Estimated by a model fitted to DFT

Compound	Space group	Case	Functional	Remark	Result
wurtzite AlN	-	P_N-W_Al pair	ML-predicted HSE06	-	reaction energy gain for P_N(0) + W_Al(0) → P_N–W_Al(0) 0.83 eV
4H-SiC	-	Cr_Si-Ni_i complex	ML-estimated HSE06	-	charge-conserving binding energy for Cr_Si(+1) + Ni_i(+1) → Cr_Si–Ni_i(+2) 0.45 eV
zinc-blende CdTe	-	interstitial Cl next to interstitial Fe	surrogate HSE06	-	stabilization energy of the pair in Cl_i(-1) + Fe_i(+1) → Cl_i–Fe_i(0) 0.59 eV
silicon	-	In_Si-Be_i complex	ML-HSE06	-	binding energy of the complex formed via In_Si(-1) + Be_i(+2) → In_Si–Be_i(+1) 1.24 eV
α-quartz GeO2	-	one Mn atom in an interstitial position in the first coordination shell of Li at an interstitial site	surrogate HSE06	shallow levels aren't counted	+1/0 charge-state transition energy above the VBM 4.04 eV
wurtzite BeO	-	C in place of one O atom next to Zn on the Be site	estimated HSE06	-	neutral binding energy 0.84 eV
MgO	Fm-3m	nearest-neighbor pair of an extra, interstitial K atom and F on the O site	surrogate HSE06	shallow levels aren't counted	energy of the +2/0 transition below the conduction band bottom 0.36 eV
Sc2O3	Ia-3	migration of interstitial Sn, bixbyite, charge 0	ML-predicted HSE06	-	activation energy for migration 1.09 eV